Rough figures, taken from calculations and perturbed at random.

The table lists the approximate dielectric-dependent hybrid + spin-orbit coupling hole barrier from the first layer into the second for the β-Al₁.₂₅In₀.₂₅Ga₀.₅O₃/β-Al₀.₅Ga₁.₅O₃ interface, strained to β-Al₀.₅Ga₁.₅O₃ (001) (remark: this method failed a lab check: barrier for holes) as about -0.2 eV.
At the approximate HSE06 level, the segregation energy (from the interior of Si0.25Ge0.75) for the Ge/Si₀.₂₅Ge₀.₇₅(001) heterojunction with an interfacial Ge or Si atom replaced by P (1.59×10¹⁴ cm⁻²) (remark: the alloy is an ordered stand-in) is about 0.02 eV.
With the approximate HSE06 + spin-orbit coupling functional, the hole barrier from the first layer into the second for the AlAs/Zn₀.₁₈₇₅Mg₀.₈₁₂₅S interface, strained to Ge (110) works out to 2.10 eV.
With the approximate r2SCAN functional, the segregation energy (from the interior of InP) for manganese sitting on gallium or indium sites where the In₀.₅Ga₀.₅As layer meets the underlying InP(001) (1.43×10¹⁴ cm⁻²) works out to about -0.18 eV.
This section concerns the N–Ti complex (N_O–Ti_Hf) in monoclinic hafnium oxide, whose transition level above valence band (-1/-2) in approximate HSE06 is about 4.60 eV.
Next is monolayer ZrS2 on Pt(100) (remark: the sheet didn't stay whole), where approximate r2SCAN+rVV10 puts the unrelaxed work of separation at 1.8 J/m².
For Ti interstitial migration in α-quartz germanium dioxide (q=+4), the upper bound on the migration barrier (in all three dimensions) expected from approximate r2SCAN is 2.1 eV.
Entry for the F–Zr complex (F_O–Zr_La) in hexagonal lanthanum oxide (P3̄m1): approximate HSE06 binding energy (positive if they attract) (Fermi level at mid-gap) = 0.67 eV.
We consider Cl as an interstitial at the interface of Si0.5Ge0.5 on Si(110) (1.19×10¹⁴ per cm²) (remark: the alloy is an ordered stand-in), for which the approximate HSE06 segregation energy (from the interior of Si) is about -0.3 eV.
The approximate HSE06 functional places the metastable transition level below conduction band (+5/+4) for the S–Si complex (S_O–Si_Ga) in monoclinic gallium oxide (remark: S_O–Si_Ga(+5) has rearranged away from the named sites; S_O–Si_Ga(+5) may not be converged; the host may rearrange around S_O–Si_Ga(+5)) at 2.1 eV.
The approximate HSE06 value of the binding energy (positive if they attract) (between neutral defects) for C on O's site next to Mg on Hf's site in monoclinic HfO2 (P21/c) is 5.12 eV.
Here the hole barrier from the first layer into the second for the AgTaO₃/BaTiO₃ interface, strained to BaTiO₃ (001) is given by approximate dielectric-dependent hybrid + spin-orbit coupling as about 0.13 eV.
[approximate HSE06] The segregation energy (from the interior of Si) for the Ge/Si(001) heterostructure with an interfacial Ge or Si atom replaced by C (1.69×10¹⁴ cm⁻²) is -0.04 eV.
For the interface between the Si₀.₇₅Ge₀.₂₅ film and the Si(110) substrate (remark: the alloy is an ordered stand-in), the approximate r2SCAN conduction band offset (Si0.75Ge0.25 less Si) is about -0.1 eV.
The approximate HSE06 functional places the segregation energy (from the interior of Si0.5Ge0.5) for the Si₀.₅Ge₀.₅/Si(111) heterostructure with an interfacial Ge or Si atom replaced by Ga (1.95×10¹⁴ cm⁻²) (remark: the alloy is an ordered stand-in) at 0.0 eV.
